| compound | symmetry | system | method | remark | result |
|---|---|---|---|---|---|
| SnMgAs2 | No. 122 | point defect Li_Mg | ML-r2SCAN+rVV10 with HSE06 band edges | further charges may be stable | trap level E_t − E_v (0/-1) 0.03 eV |
| Ga4SiC4 | No. 186 | V_Ga migration, ion charge: 3, path: the easiest | ML-HSE06 on a learned potential's paths | - | barrier height for migration 1.32 eV |
| TiMgCo2 | P4/mmm | - | ML-r2SCAN | - | predicted band gap 0.00 eV |
| TiSe3O8 | No. 71 | point defect V_Se^0, in the selenium-rich limit | ML-r2SCAN | - | E_f 4.17 eV |
| Nb15Cs4S21 | No. 12 | - | ML-r2SCAN | - | modulus of rigidity 42.5 GPa |
| wurtzite-type GaN (11−20) with a TiN (001) overlayer | - | - | ML-r2SCAN+rVV10 with HSE06 band edges | - | Schottky barrier Φ_n 0.78 eV |
| C11H14N2O3 | No. 1 | - | ML-r2SCAN+rVV10 | - | ΔE_f -0.25 eV/atom |
| Mo7Sn7Sc5 | No. 131 | Mo–Sn antisite pair, charge: 0 | ML-r2SCAN | - | antisite pair formation energy (nearby sites) 2.04 eV |
| TaO5P | No. 19 | (110) surface plane, from the bulk band edges | ML-HSE06 | - | ionization potential 10.69 eV |
| ZnP2 | No. 14 | point defect H_i, at the defect's most favorable μ limit | ML-r2SCAN with HSE06 band edges | further charges may be stable | midgap formation energy 1.74 eV |
| PdBe2Br6 | No. 12 | (11-1) surface plane | ML-r2SCAN | - | ionization potential 6.78 eV |
| NaCl (110) (Fm-3m)/Ba4Ta2O9 (0001) (P63/m) junction | - | - | ML-r2SCAN+rVV10 with HSE06 band edges | - | valence band discontinuity ΔE_v (positive if higher in the film) -1.14 eV |